Machine-learning estimates, not calculations

crystal	system	theory	migration barrier [eV]
Ru	Ru-vacancy-assisted migration of Ru-site B	surrogate DFT (r2SCAN)	1.6